ML-r2SCAN gives the point defect V(Sb)^0 in SrNi4Sb2 [I4/mcm, no. 140] (antimony-rich environment) an E_f of 2.93 eV.

ML-r2SCAN predicts that the point defect V(Te)^0 in Ca4Al2Sb2Te3 [P-3m1, no. 164] (tellurium-rich environment) has an E_f of 4.46 eV.

ML-r2SCAN+U predicts that the point defect V(O)^0 in Fe(CO3)2 [P-3, no. 147] (oxygen-rich environment) has an E_f of 1.22 eV.

ML-r2SCAN+rVV10 predicts that the point defect V(Cu)^0 in Cu2InBTe2Se2 [C2, no. 5] (copper-rich environment) has an E_f of -0.07 eV.